Surrogate-model predictions

At the ML-estimated HSE06 level, a complex of C on the O site and a Re_Ce substitution in fluorite CeO2 (remark: shallow levels aren't counted) shows a ε(+7/+5) referenced to the valence band edge of 1.62 eV.
At the ML-estimated HSE06 level, the Be_In-F_i complex in bixbyite In2O3 shows an energy released by the reaction Be_In(-1) + F_i(-1) → Be_In–F_i(-2) of -0.22 eV.
At the estimated HSE06 level, Sn on the Hf sublattice paired with one Cd atom in place of a host Hf atom at nearest-neighbour distance in polar orthorhombic HfO2 shows a binding energy of the pair in charge state +2 of 0.22 eV.
At the ML-predicted HSE06 level, a Ga_N substitution paired with substitutional Lu on the B sublattice in cubic BN shows a fixed-charge binding energy for Ga_N(-1) + Lu_B(0) → Ga_N–Lu_B(-1) of 0.85 eV.
According to ML-predicted HSE06, interstitial H adjacent to the Mg_Ga substitutional defect in wurtzite GaN has a neutral binding energy of 4.18 eV.
According to estimated r2SCAN, the Sn_Si-V_Si pair in NiSi in Pnma (orthorhombic) has a diffusion barrier of 1.83 eV.
According to surrogate r2SCAN, Se migration by the interstitial mechanism in Y2O3 in Ia-3 (bixbyite, charge 0) has a kinetic barrier to long-range diffusion of 1.14 eV.
At the surrogate HSE06 level, B in place of one Mo atom paired with C in place of one Mo atom in bulk 2H-MoS2 (remark: shallow levels aren't counted) shows a transition level below conduction band (0/-1) of 1.12 eV.
According to surrogate HSE06, the first-neighbour pair formed by the C_O substitutional defect and Ag at a site normally held by Be in bromellite (BeO) (remark: shallow levels aren't counted) has a position of the +4/+3 level above the VBM of 0.04 eV.
At the ML-predicted r2SCAN level, the interstitial Sb atom, q = +3 in fluorite CaF2 shows a kinetic barrier to long-range diffusion of 1.96 eV.
According to estimated HSE06, a complex of the Be_Ga substitutional defect and a single Ge atom replacing Ga at nearest-neighbour separation in zinc-blende GaAs has a binding energy associated with Be_Ga(-1) + Ge_Ga(+1) → Be_Ga–Ge_Ga(0) of 0.27 eV.
According to ML-HSE06, substitutional Ti on the Si sublattice next to interstitial C in β-Si3N4 has a binding energy (positive if they attract) (Ti_Si(-1) + C_i(-1) → Ti_Si–C_i(-2)) of 1.1 eV.
At the ML-estimated HSE06 level, a Sc atom occupying a Ga site beside P in place of one O atom in β-Ga2O3 shows a complex binding energy with E_F at the host's own trapped hole's level of -0.1 eV.
At the ML-estimated HSE06 level, a nearest-neighbor pair of tantalum at a tungsten site and phosphorus on the sulfur site in bulk 2H-WS2 (remark: shallow levels aren't counted) shows a transition level for 0/-1 relative to the VBM of 0.32 eV.
At the ML-estimated r2SCAN level, interstitial Y carrying total charge +3 in zinc-blende GaSb shows a migration barrier of 1.39 eV.
At the estimated HSE06 level, the Na_Ti-P_O complex in anatase TiO2 shows a reaction energy gain for Na_Ti(-3) + P_O(+5) → Na_Ti–P_O(+2) of 2.24 eV.
According to surrogate HSE06, one Be atom in an interstitial position and a vacant O site on neighbouring sites in rutile GeO2 has a pair binding energy for a Fermi level at the valence band's top of -1.2 eV.
According to surrogate HSE06, an interstitial C atom next to substitutional Hf on the Si site in diamond cubic Si in Fd-3m (remark: shallow levels aren't counted) has a +1/0 charge-state transition energy above the VBM of 0.34 eV.
According to ML-predicted HSE06, O substituting for Si next to the Cu interstitial in α-quartz SiO2 (remark: shallow levels aren't counted) has a transition level above valence band (+1/0) of 2.94 eV.
According to surrogate HSE06, a nearest-neighbor pair of lanthanum replacing a hafnium atom and iron replacing a hafnium atom in Hf0.5Zr0.5O2 in hafnia's polar orthorhombic form, with Hf and Zr in alternate (001) planes (remark: shallow levels aren't counted) has a thermodynamic -4/-5 level above the valence band of 5.52 eV.
At the surrogate HSE06 level, a nearest-neighbor pair of S replacing a N atom and Re on the Al site in wurtzite AlN shows a binding energy (Fermi level at the valence band's top) of -1.79 eV.
At the ML-estimated HSE06 level, the Al_Ge-Mg_Ge pair in germanium shows a Fermi-level-dependent binding energy at the conduction band's bottom of -1.02 eV.
At the estimated HSE06 level, As on Ga's site next to Li on Ga's site in In0.5Ga0.5As, with In and Ga in alternate (001) planes (the real alloy is mostly random) shows a binding energy when E_F lies at mid-gap of 1.18 eV.
At the ML-predicted HSE06 level, a lithium atom occupying a titanium site next to sodium substituting for strontium in tetragonal SrTiO3 in I4/mcm (remark: shallow levels aren't counted) shows a transition level above valence band (-1/-2) of 0.54 eV.
According to ML-estimated r2SCAN, Cr in interstitial configuration with charge 0 in SiC in F-43m (3C) has a migration barrier of 3.28 eV.
According to ML-HSE06, a single In atom replacing Zr with the N interstitial as its nearest neighbour in monoclinic ZrO2 has a neutral complex dissociation energy of 2.46 eV.
According to surrogate HSE06, substitutional Ga on the Si site immediately neighbouring one Ti atom in place of a host Si atom in sinoite (Si2N2O) (remark: shallow levels aren't counted) has a transition level for 0/-1 relative to the VBM of 0.93 eV.
According to ML-estimated r2SCAN, Ti_C bound to a nearest-neighbour C vacancy with charge -1 in diamond has a hopping barrier for long-range diffusion of 8.27 eV.
According to surrogate HSE06, B at a site normally held by Zn in the first coordination shell of Ca occupying one Zn site in cubic ZnSe has a neutral binding energy of 0.3 eV.
According to estimated HSE06, S on Si's site next to interstitial F in zinc-blende SiGe in F-43m (an ordered alloy) has a reaction energy gain for S_Si(+2) + F_i(-1) → S_Si–F_i(+1) of 0.98 eV.
According to estimated HSE06, the nearest-neighbour configuration of a single As atom replacing La and one C atom in place of a host La atom in A-La2O3 (remark: shallow levels aren't counted) has a -7/-8 thermodynamic level (from VBM) of 5.25 eV.
At the estimated HSE06 level, Nb replacing an Al atom beside Mg in place of one Al atom in α-Al2O3 shows a reaction energy gain for Mg_Al(-1) + Nb_Al(0) → Mg_Al–Nb_Al(-1) of 0.09 eV.